Output of a DFT surrogate for known or invented materials (not first-principles results).

Task: estimate the ML-r²SCAN result for InCo2RhY3Ge2 [Amm2].
Answer: mean imaginary dielectric constant ε₂ due to interband transitions at wavelengths of 800 to 2500 nm 27

Q: What does ML-r²SCAN give for Al2BiZr4P [P-6m2]?
A: The mean imaginary dielectric constant ε₂ due to interband transitions at wavelengths of 800 to 2500 nm is 31.

Task: estimate the ML-r²SCAN result for Tm4ScTiS5 [C2/m].
Answer: mean imaginary dielectric constant ε₂ due to interband transitions at wavelengths of 800 to 2500 nm 33

Task: estimate the ML-r²SCAN result for Pd3Sb [Pm-3m].
Answer: mean imaginary dielectric constant ε₂ due to interband transitions at wavelengths of 800 to 2500 nm 24

Task: estimate the ML-r²SCAN result for GaIn16SrBa3Ge3 [Cm].
Answer: mean imaginary dielectric constant ε₂ due to interband transitions at wavelengths of 800 to 2500 nm 61

Q: What does ML-r²SCAN give for Ru2MgGa2 [C2/c]?
A: The mean imaginary dielectric constant ε₂ due to interband transitions at wavelengths of 800 to 2500 nm is 31.

Q: What does ML-r²SCAN give for La3Au2Pd7 [Cmmm]?
A: The mean imaginary dielectric constant ε₂ due to interband transitions at wavelengths of 800 to 2500 nm is 29.

Task: estimate the ML-r²SCAN result for Cu3Sc2 [R-3m].
Answer: mean imaginary dielectric constant ε₂ due to interband transitions at wavelengths of 800 to 2500 nm 41

Q: What does ML-r²SCAN give for Al4MgIn3Ca2 [P-4m2]?
A: The mean imaginary dielectric constant ε₂ due to interband transitions at wavelengths of 800 to 2500 nm is 24.

Task: estimate the ML-r²SCAN result for Pt5W4Ca [P4/mmm].
Answer: mean imaginary dielectric constant ε₂ due to interband transitions at wavelengths of 800 to 2500 nm 47

Q: What does ML-r²SCAN give for RhYSi3 [Cmmm]?
A: The mean imaginary dielectric constant ε₂ due to interband transitions at wavelengths of 800 to 2500 nm is 25.

Q: What does ML-r²SCAN give for Pd4Ir2Ge [P4/mmm]?
A: The mean imaginary dielectric constant ε₂ due to interband transitions at wavelengths of 800 to 2500 nm is 58.

Task: estimate the ML-r²SCAN result for Rh2ScGeN [Cmcm].
Answer: mean imaginary dielectric constant ε₂ due to interband transitions at wavelengths of 800 to 2500 nm 31

Task: estimate the ML-r²SCAN result for AlMn2La2 [C2].
Answer: mean imaginary dielectric constant ε₂ due to interband transitions at wavelengths of 800 to 2500 nm 48

Q: What does ML-r2SCAN+rVV10 give for Bi8Sc3Ca6Sr3As4 [P3]?
A: The mean imaginary dielectric constant ε₂ due to interband transitions at wavelengths of 800 to 2500 nm is 5.

Q: What does ML-r²SCAN give for Ga6Fe3Cu8NiPt2Rh4 [P31m]?
A: The mean imaginary dielectric constant ε₂ due to interband transitions at wavelengths of 800 to 2500 nm is 40.

Task: estimate the ML-r²SCAN result for BiMg3La4 [Pm-3n].
Answer: mean imaginary dielectric constant ε₂ due to interband transitions at wavelengths of 800 to 2500 nm 36

Task: estimate the ML-r²SCAN result for Al12NiSc4 [Im-3m].
Answer: mean imaginary dielectric constant ε₂ due to interband transitions at wavelengths of 800 to 2500 nm 49

Q: What does ML-r2SCAN+rVV10 give for SnV20Se5O6 [P4mm]?
A: The mean imaginary dielectric constant ε₂ due to interband transitions at wavelengths of 800 to 2500 nm is 33.

Q: What does ML-r²SCAN give for PdAgCuScY [Fmm2]?
A: The mean imaginary dielectric constant ε₂ due to interband transitions at wavelengths of 800 to 2500 nm is 37.

Q: What does ML-r²SCAN give for Sr4Ca2GeMoIr [Pnma]?
A: The mean imaginary dielectric constant ε₂ due to interband transitions at wavelengths of 800 to 2500 nm is 22.

Task: estimate the ML-r²SCAN result for Ir2TiZrAu [I-4m2].
Answer: mean imaginary dielectric constant ε₂ due to interband transitions at wavelengths of 800 to 2500 nm 29

Task: estimate the ML-r2SCAN+rVV10 result for Bi3Rh [Im-3].
Answer: mean imaginary dielectric constant ε₂ due to interband transitions at wavelengths of 800 to 2500 nm 37

Q: What does ML-r²SCAN give for Hg2SrBS4 [I-42m]?
A: The mean imaginary dielectric constant ε₂ due to interband transitions at wavelengths of 800 to 2500 nm is 3.